Machine-learning estimates, not calculations

Formula, Method, Remark, Work of separation per unit area [J m-2]
Fd-3m Si(100) on I4/mmm Tb2O2Te(101), surrogate r2SCAN+rVV10, -, 1.38
Pb(111) with a LiGa(110) overlayer, surrogate r2SCAN+rVV10, -, 1.04
ZrTe(10-11) with a Cu(111) overlayer, surrogate r2SCAN+rVV10, -, 2.47
ZnO(0001)A with a ScRh3(111) overlayer, surrogate r2SCAN+rVV10, this method failed a lab check: work of separation, 2.54
CuAl2(101) with a PdHg(101) overlayer, surrogate r2SCAN+rVV10, -, 2.56
Hf3Si2(111) with a HfN(100) overlayer, surrogate r2SCAN+rVV10, -, 2.64
Fm-3m Pb(111) on P6/mmm ZrB2(10-11), surrogate r2SCAN+rVV10, -, 1.73
Nb6C5(110) with a Ti2InN(0001) overlayer, surrogate r2SCAN+rVV10, -, 4.26
BaZrO3(100) with an AgAlS2(101) overlayer, surrogate r2SCAN+rVV10, -, 1.38
P63/mmc Os(0001) on Immm CsS(011), surrogate r2SCAN+rVV10, this method failed a lab check: work of separation, 0.54
LuIr2(111) with an Ac(111) overlayer, surrogate r2SCAN+rVV10, -, 3.55
Co2MnSi(110) with a TiTc(111) overlayer, surrogate r2SCAN+rVV10, -, 4.17
Cu3Au(100) with an Au(100) overlayer, surrogate r2SCAN+rVV10, -, 3.25
FeAs2(001) with a TiB(001) overlayer, surrogate r2SCAN+rVV10, this method failed a lab check: work of separation, 3.47
Im-3m Mo(100) on Pbcn Mo2C(010), surrogate r2SCAN+rVV10, -, 4.95
Cmmm Ta5B6(010) on Cmcm Hf3AlN(001), surrogate r2SCAN+rVV10, -, 4.5